Surrogate-model predictions

| Formula | Space group | Case | Theory | Result |
|---|---|---|---|---|
| 4H-SiC | P63mc | C on Si's site next to Sb on C's site | ML-predicted HSE06 | binding energy (positive if they attract) (between neutral defects) 1.78 eV |
| corundum (aluminium oxide) | - | As<sub>Al</sub>-Sn<sub>Al</sub> complex | ML-HSE06 | binding energy (positive if they attract) (As_Al(0) + Sn_Al(-1) → As_Al–Sn_Al(-1)) 1 eV |
| β-gallia | - | As<sub>O</sub>-V<sub>O</sub> complex | ML-estimated HSE06 | binding energy (positive if they attract) (As_O(+1) + v_O(+2) → As_O–v_O(+3)) 0.22 eV |
| hafnium dioxide (HfO<sub>2</sub>) | Pca2<sub>1</sub>, No. 29 | Y<sub>Hf</sub>-Be<sub>i</sub> complex | surrogate HSE06 | binding energy (positive if they attract) (Y_Hf(-1) + Be_i(-2) → Y_Hf–Be_i(-3)) 0.05 eV |